Neural-network predictions for materials that may not exist (not first-principles results).

Task: estimate the ML-r2SCAN+rVV10 result for MnO (100) covered by SnO2 (100) (remark: this method failed a lab check).
Answer: work of separation 1.55 J/m²

Q: What does ML-DFT-HSE06 give for Ca3LiNaCl8 in Pc?
A: The estimated band gap is 6.92 eV.

Task: estimate the ML-r2SCAN+rVV10 result for bilayer TiTe2I2 (remark: this method failed a lab check).
Answer: work of separation 0.236 J/m²

Q: What does ML-r2SCAN+rVV10 with HSE06 band edges give for the interface between Pb (001) and Sr-ended SrSnO3 (010)?
A: The electron barrier is 0.60 eV.

Q: What does ML-DFT-r2SCAN give for the interface between Ta3Re and amorphous Al2O3, with 2 interfacial O atoms per nm² (remark: a learned potential made the glass)?
A: The unrelaxed work of separation is 2.78 J/m².

Q: What does ML-HSE06 with spin–orbit coupling give for the Al0.75Ga0.25P–Al0.6875Ga0.3125As heterointerface, coherently strained to (110)-oriented AlAs0.3125P0.6875 (remark: this method failed a lab check)?
A: The electron barrier from the first layer into the second is 0.10 eV.

Task: estimate the ML model of a dielectric-dependent hybrid with spin–orbit coupling result for the β-In0.25Ga1.75O3–β-Al0.75Ga1.25O3 heterointerface, coherently strained to (010)-oriented β-Al0.75Ga1.25O3 (remark: this method failed a lab check).
Answer: electron barrier from the first layer into the second 1.11 eV

Q: What does ML-r2SCAN+U give for Co3V5Lu2Sb3O22 in R3m?
A: The shear modulus is 67 GPa.

Task: estimate the ML-r2SCAN with HSE06 band edges result for a hydrogen vacancy in K3Si(OH)Se3·H2O in P-1 (remark: further charges may be stable).
Answer: transition level above valence band (0/-1) 0.99 eV

Task: estimate the ML-r2SCAN with HSE06's shift result for amorphous Si91Al9 oxynitride with 11% N (remark: a learned potential made the glass; this method failed a lab check).
Answer: estimated Tauc gap 6.43 eV

Task: estimate the ML-RPBE result for SnCoFe(001) in P21/m.
Answer: adsorption energy of H by RPBE -0.02 eV

Q: What does ML-DFT-r2SCAN give for the (001) surface of Al6Zn3Fe12W2 in Imma?
A: The work function is 4.56 eV.

Q: What does ML-r2SCAN+rVV10 give for a-Ge–Se–S (10 at.% Ge, 68 at.% Se and 22 at.% S) (remark: a learned potential made the glass)?
A: The density is 3.73 g/cm³.

Task: estimate the ML-DFT-r2SCAN result for Tm6SbS8 in Fm-3m (remark: 4f levels left out).
Answer: estimated band gap 0.00 eV

Q: What does ML-r2SCAN+rVV10 give for a-Mg0.58Si0.42Ox (remark: a learned potential made the glass)?
A: The density is 2.83 g/cm³.

Q: What does ML-DFT-r2SCAN give for the (100) surface of P2S5 in Fdd2 (from the bulk band edges)?
A: The ionization potential is 6.66 eV.

Task: estimate the ML-DFT-r2SCAN result for Mg6Pt(0001) in R-3.
Answer: adsorption energy of F by r2SCAN -2.40 eV

Task: estimate the ML-r2SCAN+rVV10 with HSE06 band edges result for Au (110) on top of VS4 (11-1) (remark: this method failed a lab check).
Answer: electron barrier 0.79 eV

Q: What does ML-DFT-r2SCAN give for CaTiP2O8(10-12) in P-3m1 (from the bulk band edges)?
A: The ionization potential is 8.14 eV.

Q: What does ML-DFT-r2SCAN give for CuYBaSe3 in P21/m?
A: The mean lattice thermal conductivity with one isotope of each element at 300 K by the Boltzmann equation in r2SCAN is 1.91 W/(m K).

Task: estimate the ML-r2SCAN+rVV10 with HSE06 band edges result for YPd3 (100) on top of Bi2Te3 (0001) (remark: this method failed a lab check).
Answer: electron barrier -0.56 eV

Task: estimate the ML-DFT-HSE06 result for the (110) surface of YTaO4 (yttrium orthotantalate) in C2/c (from the bulk band edges).
Answer: ionization potential 6.32 eV

Q: What does ML-DFT-r2SCAN give for Ag2Al2HfS6 in P-31m?
A: The bulk modulus is 59 GPa.

Q: What does ML-DFT-r2SCAN give for an amorphous SiO2–HfO2 dielectric stack incorporating a layer of Ce–Ga–O with cation fractions of 50% Ce and 50% Ga (remark: a learned potential made the glass; this method failed a lab check; the HfO2 is largely crystalline)?
A: The threshold shift is -0.279 V.